Machine-learning estimates, not calculations

* I4/mmm Pt2Si(112) on P-3m1 Li2CeP2(0001): ML-r2SCAN+rVV10 (remark: this method failed a lab check: work of separation) W_sep 1.42 J m⁻²
* V6C5(0001) [P3112]/MgS(100) [Fm-3m] interface: ML-r2SCAN+rVV10 (remark: this method failed a lab check: work of separation) W_sep 0.89 J m⁻²
* Fm-3m Li2S(111) on P-3m1 La2O2Se(0001): ML-r2SCAN+rVV10 W_sep 1.31 J m⁻²
* ScSe(100) [Fm-3m]/IrP3(100) [Im-3] interface: ML-r2SCAN+rVV10 (remark: this method failed a lab check: work of separation) W_sep 2.33 J m⁻²
* Sc(0001) coating on Ta-terminated Ta2N(0001) (ε-Fe2N structure): ML-r2SCAN+rVV10 (remark: this method has passed no lab check, and failed one on pairs that react) W_sep 3.94 J m⁻²
* I4/mmm ZrH2(101) on P4/mbm Ta3B2(100): ML-r2SCAN+rVV10 W_sep 3.68 J m⁻²
* ZrOS(110) [P213]/Co3O4(110) [Fd-3m] interface: ML-r2SCAN+rVV10 W_sep 1.92 J m⁻²
* Pnma Ni3B(001) on Pnma SrY2O4(001): ML-r2SCAN+rVV10 (remark: this method failed a lab check: work of separation) W_sep 1.94 J m⁻²
* VN(100) [Fm-3m]/MnO(100) [Fm-3m] interface: ML-r2SCAN+rVV10 (remark: this method failed a lab check: work of separation) W_sep 1.37 J m⁻²
* YPt3(100) [Pm-3m]/Ag2O(100) [Pn-3m] interface: ML-r2SCAN+rVV10 (remark: this method failed a lab check: work of separation) W_sep 3.19 J m⁻²
* P4/mmm FePt(001) on P21/m Y2S3(10-1): ML-r2SCAN+rVV10 (remark: this method failed a lab check: work of separation) W_sep 2.16 J m⁻²
* TbPO4(100) [I41/amd]/Te(10-10) [P3121] interface: ML-r2SCAN+rVV10 W_sep 0.31 J m⁻²
* Ba3SiO5(001) [I4/mcm]/K2S3(010) [Cmc21] interface: ML-r2SCAN+rVV10 W_sep 1.02 J m⁻²
* P-62m TaN(10-10) on I41md NbP(101): ML-r2SCAN+rVV10 W_sep 3.3 J m⁻²
* Mo(110) [Im-3m]/CaMg2Bi2(0001) [P-3m1] interface: ML-r2SCAN+rVV10 (remark: this method failed a lab check: work of separation) W_sep 1.89 J m⁻²
* MoGe2(001) [Pnma]/Fe(110) [Im-3m] interface: ML-r2SCAN+rVV10 W_sep 3.9 J m⁻²
* LiI(110) [Fm-3m]/PtP2(110) [Pa-3] interface: ML-r2SCAN+rVV10 W_sep 0.73 J m⁻²
* Fm-3m NdTe(100) on Fm-3m RbBr(100): ML-r2SCAN+rVV10 (remark: this method failed a lab check: work of separation) W_sep 0.24 J m⁻²
* Bi2Te3(0001) [R-3m]/LaSeF(0001) [P63/mmc] interface: ML-r2SCAN+rVV10 W_sep 0.31 J m⁻²
* Cu(111) coating on MoB2(01−12) (rhombohedral MoB2 structure): ML-r2SCAN+rVV10 (remark: this method has passed no lab check, and failed one on pairs that react) W_sep 3.23 J m⁻²
* Ho(0001) [P63/mmc]/ZrSi(010) [Cmcm] interface: ML-r2SCAN+rVV10 W_sep 2.87 J m⁻²
* MnSb(10-11) [P63/mmc]/Nb3B2(100) [P4/mbm] interface: ML-r2SCAN+rVV10 W_sep 3.32 J m⁻²
* Ta(110) coating on LaInO3(100) (orthorhombic perovskite structure): ML-r2SCAN+rVV10 (remark: this method failed a lab check: a work of adhesion's change between two substrates) W_sep 3.19 J m⁻²
* Cs2ZrCl6(110) [Fm-3m]/La2SiO5(100) [P21/c] interface: ML-r2SCAN+rVV10 W_sep 0.35 J m⁻²